Wherever a method is named below, the value is a machine-learned estimate of what it would give, not a calculation or measurement. Some random noise has been added.

What does ML-predicted r2SCAN give for the dopant segregation energy (positive if the dopant prefers the semiconductor interior to every interface site) of interstitial F at the interface between HfSi and SiGe(110) (remark: an idealized interface)? about -1.5 eV.
Our ML-predicted r2SCAN estimate of the energy of segregation (dopant at the optimal interface site minus dopant in the semiconductor) for a single Mg atom replacing Si at the junction of TaGe2 and Si(110) (remark: an idealized interface) is about -3.42 eV.
What does ML-predicted r2SCAN give for the segregation energy per dopant atom of an extra Pd atom between lattice sites at the plane of contact between CrGe and Si(111) (remark: an idealized interface)? -1.0 eV.
The predicted best-site segregation energy for the W_i defect at the boundary between Ge(110) and a film of Na (remark: an idealized interface), using ML-predicted r2SCAN, is -1.6 eV.
The ML-predicted r2SCAN number for the segregation energy (dopant energy at the best interface site minus that inside the semiconductor) of interstitial Zr placed at the Ti2AlN-on-Si(110) interface (remark: an idealized interface) is -2.7 eV.
Evaluating the energy of segregation (dopant at the optimal interface site minus dopant in the semiconductor) for an extra Cr atom between lattice sites placed at the Nb6C5-on-Si(111) interface (remark: an idealized interface) with ML-predicted r2SCAN gives about -1.77 eV.
What does ML-predicted r2SCAN give for the segregation energy (final minus initial energy as the dopant leaves the semiconductor interior for the best interface site) of an interface between Y5Ge3 and Si(001) containing S at a site normally held by Si (remark: an idealized interface)? -3.4 eV.
The short answer is that the ML-predicted r2SCAN dopant segregation energy (positive if the dopant prefers the semiconductor interior to every interface site) for Co at an interstitial site at the boundary between Si(111) and a film of LaNi3 (remark: an idealized interface) is -1.9 eV.
The ML-predicted r2SCAN value of the segregation energy (best interface site versus semiconductor bulk, negative values favour pile-up) for an extra Pd atom between lattice sites at an interface site in the W (bcc)/Ge(110) stack (remark: an idealized interface) is -2.3 eV.
According to ML-predicted r2SCAN, the interfacial segregation energy for substitutional Ga at the Si(110) face beneath a layer of BaGe6 (relaxed from COD 4341768) (remark: an idealized interface) equals -0.2 eV.
For C on the Si sublattice at the interface that Si(111) forms with Sn (remark: an idealized interface), the segregation energy (best interface site versus semiconductor bulk, negative values favour pile-up) expected from ML-predicted r2SCAN is about -0.17 eV.
With ML-predicted r2SCAN, the segregation energy (negative when the best interface site is more stable than a site inside the semiconductor) for Ga substituting for Ge at the plane of contact between ZrSi (FeB type) and Ge(110) (remark: an idealized interface) is about -0.7 eV.
If you need the dopant segregation energy for Ga on the Si sublattice at the interface between CrGe and Si(111) (remark: an idealized interface), ML-predicted r2SCAN gives -1.0 eV.
The ML-predicted r2SCAN value of the bulk-to-interface segregation energy for an extra Cl atom between lattice sites at the interface of Si(001) with an overlayer of Sb (remark: an idealized interface) is -4.5 eV.
